These calculated values have been blurred a little, so none is exact

According to approximate HSE, a defect pair of Zr on the Al site and interstitial N (Zr(Al)–N(i)) in aluminum nitride (AlN) has a transition level above valence band (0/-2) of 4.59 eV.
At the approximate HSE level, Al on the Ti site (Al(Ti)) in anatase titanium dioxide [I4_1/amd, no. 141] shows a transition level above valence band (0/-1) of 0.9 eV.
At the approximate HSE level, C on O's site next to Sn on Hf's site in monoclinic HfO2 [P21/c] shows a transition level above valence band (+4/+2) of 2.2 eV.
According to approximate HSE, a defect pair of Mg on the Si site and a missing Si atom (Mg(Si)–v(Si)) in 4H-silicon carbide (remark: Mg_Si–v_Si(+2) can rearrange into a lower defect; Mg_Si–v_Si can rearrange into a lower defect; at or just beyond a band edge in HSE06) has a transition level above valence band (+2/+1) of 0.7 eV.